Properties predicted by machine learning for materials that may not exist

ML-r²SCAN with HSE06 band edges run on strontium rhodium tantalum oxide Sr4RhTaO8 (Cmmm, No. 65), substitutional F impurity at the O site (FO), in the growth limit that most favours this defect (remark: further charges may be stable) finished: formation energy (EF = Eg/2) = 1.30 eV